Rough figures, taken from calculations and perturbed at random.

When the 2D heterostructure Mo$_{0.5}$W$_{0.5}$S$_2$/WSe$_2$ is treated with approximate r²SCAN+rVV10 with HSE06 band edges, the conduction band step from the bottom layer to the top layer is -0.45 eV.
For the E$_m$ along [0 0 1] of Na hopping between interstitial positions in rutile SnO$_2$ (charge state +1), approximate r2SCAN meta-GGA yields 0.17 eV.
For Hg in Au at 650 K, we find the approximate r2SCAN meta-GGA ΔG$_{seg}$ (bulk → GB) to be -0.38 eV.
Going by approximate r²SCAN+rVV10 with HSE06 band edges, the p-type Schottky barrier for hexagonal ScB$_2$(10$\bar{1}$1) on top of rhombohedral Fe$_2$O$_3$(0001) (remark: this method failed a lab check: a barrier's change between two metals on one substrate) should be about 2.5 eV.
With approximate HSE06 hybrid DFT, the binding energy E$_b$ for neutral defects (positive = bound) for Ge on La's site next to Si on La's site in hexagonal La2O3 (P-3m1) is about 3.3 eV.
Here the binding energy E$_b$ for (F$_\text{O}$–H$_\text{i}$)$^{0}$ from F$_\text{O}^{+}$ + H$_\text{i}^{-}$ (positive = bound) for O-site F next to a H interstitial in monoclinic ZrO$_2$ (P2$_1$/c, #14) is given by approximate HSE06 hybrid DFT as 0.18 eV.
Approximate dielectric-dependent hybrid + spin-orbit coupling conduction band step from the first layer to the second layer for the PbTiO$_3$/KTa$_{0.5}$Nb$_{0.5}$O$_3$ interface (substrate: SrTiO$_3$(001)) (remark: this method failed a lab check: barrier for electrons): about -0.09 eV.
Next is Si-site B next to Si-site P in β-Si$_3$N$_4$ (P6$_3$/m, #176), where approximate r2SCAN meta-GGA puts the transition level (0/2−) above E$_v$ at about 3.20 eV.
With the approximate r2SCAN meta-GGA functional, the binding energy E$_b$ for (Al$_\text{Hf}$–v$_\text{O}$)$^{2+}$ from Al$_\text{Hf}^{0}$ + v$_\text{O}^{2+}$ (positive = bound) for Hf-site Al next to a missing O atom in ordered Hf$_{0.5}$Zr$_{0.5}$O$_2$ (Pc, #7, modeled as an ordered alloy) works out to about 0.6 eV.
Within approximate r2SCAN meta-GGA, the donor level (+/0) above E$_v$ for Si-site Ga next to a Cu interstitial in α-quartz SiO$_2$ (P3$_2$21, #154) comes to 2.0 eV.
The approximate HSE06 + spin-orbit coupling value of the segregation energy E$_{seg}$ from the bulk for an amorphous Y$_{0.33}$Si$_{0.67}$ contact on Si (sample 4) with P in place of the Si atom at site 3 in the film (adjacent to 3 Y and 3 Si) is about -1.59 eV.
We report the approximate r2SCAN meta-GGA energy of the highest saddle point for an impurity jump for diffusion of the N$_\text{O}$-v$_\text{O}$ complex in anatase TiO$_2$ (charge state +1) (remark: The lowest form's or the saddle's largest moves, in the smaller cell and then in HSE06, add up to over 0.8 Å, so HSE06's value is less sure) as about 0.7 eV.
Here the shift in the Schottky barrier for electrons for As for Si in plane 5 (site 1, with 1 Ge and 3 Si as neighbours) at a contact of amorphous Ti0.50(Si,Ge)0.50 on Si0.5Ge0.5, wide sample 2 is given by approximate r²SCAN (VASP, relaxed) as about -0.6 eV.
With exchange and correlation described by approximate r²SCAN (VASP, relaxed), the shift in the Schottky barrier for electrons for the Ga_Si point defect in layer 1 of Si$_{0.5}$Ge$_{0.5}$/a-Ti$_{0.62}$(Si,Ge)0.38 interface sample 3 (site 1, coordination environment: 3 Ti, 2 Ge, 1 Si) is -0.04 eV.
This section concerns N hopping between interstitial positions in 4H-SiC (charge state -1), whose (0 0 1) in-plane migration barrier in approximate HSE06 hybrid DFT is about 2.48 eV.
The E$_m$ (3D) obtained with approximate r2SCAN meta-GGA for C migration by the vacancy mechanism in Y2O3 (Ia-3, bixbyite, on O's site, paired with a vacancy of O, charge -2) (remark: At the highest saddle the closed shell isn't the lowest electronic state) is 2.36 eV.
If approximate r²SCAN+rVV10 is used for ML SnS$_2$ on a TaN(110) electrode (remark: the sheet didn't stay whole), the resulting unrelaxed work of separation W$_{sep}$ is 6.9 J/m2.
